Estimated by a model fitted to DFT

C-type Sc2O3, N_O–Cl_O center | estimated DFT-HSE06 | pair binding energy for (Cl_O–N_O)′′ formed from Cl_O′ + N_O′ (positive means attraction) -0.02 eV
ZrSiO4 in I4_1/amd, Sr_Zr–Ga_Zr center | ML-estimated DFT-HSE06 | pair binding energy for (Ga_Zr–Sr_Zr)′′′ formed from Ga_Zr′ + Sr_Zr′′ (positive means attraction) -0.32 eV
diamond cubic Si in Fd-3m, Bi on Si's site next to interstitial K | ML-predicted DFT-HSE06 | pair binding energy for (Bi_Si–K_i)^•• formed from Bi_Si^• + K_i^• (positive means attraction) -0.32 eV
Si2N2O in Cmc21, W on Si's site next to interstitial Cr | ML-DFT-HSE06 | pair binding energy for (W_Si–Cr_i)′′ formed from W_Si′′ + Cr_i^× (positive means attraction) 1.55 eV
β-Ga2O3, Li_Ga–Cu_Ga center | ML-estimated DFT-HSE06 | pair binding energy for (Cu_Ga–Li_Ga)′′′ formed from Cu_Ga′ + Li_Ga′′ (positive means attraction) -0.46 eV
zinc-blende ZnTe, V_Te–Zr_Zn center | ML-DFT-HSE06 | pair binding energy for E_F at the VBM (positive means attraction) -1.27 eV
4H-SiC, Cu_i–C_i center | estimated DFT-HSE06 | pair binding energy for (C_i–Cu_i)^• formed from C_i^× + Cu_i^• (positive means attraction) 1.04 eV
rhombohedral LaAlO3 in R-3c, Ca on La's site next to Hf on Al's site | ML-estimated DFT-HSE06 | pair binding energy for neutral pair from neutral constituents (positive means attraction) 5.35 eV
beta-Si3N4 in P63/m, Nb on Si's site next to interstitial Mn | estimated DFT-HSE06 | pair binding energy for neutral pair from neutral constituents (positive means attraction) 1.32 eV
diamond-cubic Ge, defect pair of vanadium in an interstitial position and a lattice vacancy | estimated DFT-HSE06 | pair binding energy for (V_Ge–vanadium_i)′′ formed from V_Ge′′′ + vanadium_i^• (positive means attraction) 2.58 eV
MgO in Fm-3m, Ni_i–Sn_Mg center | ML-estimated DFT-HSE06 | pair binding energy for (Sn_Mg–Ni_i)^× formed from Sn_Mg^× + Ni_i^× (positive means attraction) 0.62 eV
monoclinic HfO2 in P21/c, Ag on Hf's site next to Al on Hf's site | ML-predicted DFT-HSE06 | pair binding energy for (Ag_Hf–Al_Hf)^× formed from Ag_Hf^× + Al_Hf^× (positive means attraction) 1.35 eV